Estimates, from a fitted model

Table. ML-estimated polycrystalline bulk modulus [GPa].
NaEuFe<sub>4</sub>As<sub>4</sub> = 56
Eu<sub>3</sub>Si<sub>4</sub>Ni<sub>4</sub> = 80
Nb0.95Ta0.05 = 170
Fe<sub>0.25</sub>Co<sub>0.75</sub>B = 280
hexagonal OsHf<sub>6</sub>As<sub>2</sub> [P-62m, hexagonal] = 160
Cr<sub>2</sub>Sr<sub>2</sub>O<sub>5</sub> = 120
cubic Sc<sub>0.94</sub>V<sub>0.06</sub>N<sub>0.81</sub>O<sub>0.16</sub> [Fm-3m, cubic] = 200
Hf<sub>23</sub>La<sub>6</sub> = 76
GeS<sub>0.4</sub>Se<sub>0.6</sub> = 38
K1.34Na0.66MgC2O6 = 56
SrSHCl = 25
GaFe3O6 = 210
Ca0.8Yb0.2 = 18
ZrMg<sub>2</sub>O<sub>4</sub> = 150
Hf<sub>8</sub>O = 130
Co<sub>4</sub>MnTb = 130
RhFeCr = 190
Be<sub>4</sub>NaPO<sub>7</sub> = 90
Cr<sub>2</sub>TiNd<sub>2</sub>BaS<sub>9</sub> = 68
In<sub>2</sub>Hg<sub>2</sub>Te<sub>5</sub> = 28
Al<sub>1.1</sub>C<sub>1.8</sub>Rh<sub>1.8</sub>Ti<sub>1.2</sub> = 210
Al0.5Fe0.5O2H = 150
SrMg2As2 = 49
Te<sub>4</sub>Si<sub>5</sub> = 26